Machine-learning estimates, not calculations

Formula  Symmetry  Case  Functional  Remark  Result
HfO2  #29  N–Re complex (N_i–Re_Hf)  surrogate hybrid DFT (HSE06)  -  E_bind (energy cost of separating the pair) for neutral defects 2.03 eV
4H-SiC  P63mc  F on Si's site next to Ti on Si's site  estimated hybrid DFT (HSE06)  -  E_bind (energy cost of separating the pair) for F_Si^- + Ti_Si^0 ⇌ (F_Si–Ti_Si)^- 1.08 eV
diamond cubic Si  Fd-3m  Au on Si's site next to interstitial N  ML-estimated hybrid DFT (HSE06)  -  E_bind (energy cost of separating the pair) for Au_Si^0 + N_i^0 ⇌ (Au_Si–N_i)^0 1.46 eV
alpha-Al2O3  #167  Li–Zr complex (Li_i–Zr_Al)  ML-hybrid DFT (HSE06)  shallow levels aren't counted  trap depth E_c − E_t (2+/+) 2.58 eV